Surrogate-model predictions

Within surrogate r2SCAN, Mn on interstitial sites [+1] in SiC (4H) is found to have a migration energy of 3.26 eV.
Co migration by the interstitial mechanism in LiTaO3 (R3c) (rhombohedral, charge +3) was studied in ML-estimated r2SCAN, where its migration barrier equals 2.13 eV.
Within ML-r2SCAN, Re(i)^+3 in CaF2 (Fm-3m) (fluorite-type) is found to have a migration enthalpy of 2.64 eV.
Within ML-predicted HSE06, a complex of a single Re atom replacing B and C substituting for As at nearest-neighbour separation in cubic BAs (F-43m) is found to have a binding energy (positive if they attract) (C_As(-1) + Re_B(+1) → C_As–Re_B(0)) of 1.2 eV.
The +3 state of Br substituting O and migrating via a O vacancy in bixbyite In2O3 was studied in ML-estimated r2SCAN, where its long-range migration barrier equals 2.28 eV.
Within ML-estimated HSE06, Zn on the Zr sublattice and an interstitial O atom on neighbouring sites in monoclinic ZrO2 is found to have a binding energy (positive if they attract) (between neutral defects) of 1.49 eV.
Ti on Mg's site next to interstitial Cr in rock-salt MgO was studied in ML-HSE06 (remark: shallow levels aren't counted), where its 0/-1 ionization level above the VBM equals 6.42 eV.
C replacing a Hf atom paired with S on the O site in monoclinic HfO2 (P21/c) was studied in ML-predicted HSE06 (remark: shallow levels aren't counted), where its location of ε(-2/-4) above the valence band edge equals 5.06 eV.